These calculated values have been blurred a little, so none is exact.

For a system consisting of substitutional carbon on the oxygen site complexed with an oxygen vacancy in monoclinic O2Zr (P2_1/c), the approximate r2SCAN association energy (C(O)′′ + V(O)^{••} -> (C(O)–V(O))^{×}, positive = bound) is about 1.82 eV.
In the approximate HSE06 description of substitutional boron on the gallium site complexed with substitutional tellurium on the arsenic site in zinc-blende AsGa (F-43m), the association energy (Fermi energy at the valence band edge, positive = bound) is -0.1 eV.
Entry for substitutional boron on the silicon site complexed with substitutional antimony on the silicon site in zinc-blende GeSi (ordered mixed crystal) (remark: B_Si(-1) can rearrange into a lower defect): approximate HSE06 association energy (Fermi energy at mid-gap, positive = bound) = about 0.76 eV.
Within the approximate PBE0 approximation, the association energy (C(O)^{••} + Ga(In)^{×} -> (C(O)–Ga(In))^{••}, positive = bound) for substitutional carbon on the oxygen site complexed with substitutional gallium on the indium site in cubic In2O3 takes the value 1.3 eV.
What does approximate HSE06 give for the association energy (Fermi level at the host's own trapped hole's level, positive = bound) of substitutional fluorine on the oxygen site complexed with an interstitial hydrogen atom in ferroelectric orthorhombic HfO2? -0.4 eV.
